Estimates from a network trained on simulations for known or invented materials (not calculations)

[an ML model of a dielectric-dependent hybrid with spin–orbit coupling] KTaO3/BaSnO3 heterostructure, coherently strained to (001)-oriented BaHf0.75Ge0.25O3 (remark: this method failed a lab check): hole barrier from the first layer into the second layer = 0.5 eV
[an ML model of a dielectric-dependent hybrid with spin–orbit coupling] K0.5Ag0.5Ta0.5Nb0.5O3/Ca0.5Pb0.5SnO3 heterostructure, coherently strained to (001)-oriented LaGaO3 (remark: this method failed a lab check): hole barrier from the first layer into the second layer = -0.5 eV